Surrogate-model predictions

Within ML-predicted r²SCAN+rVV10, Pa-3 CuS₂(100)/P4/nmm ZrS(001) is found to have an ideal work of separation (W_sep) of 0.8 J/m2.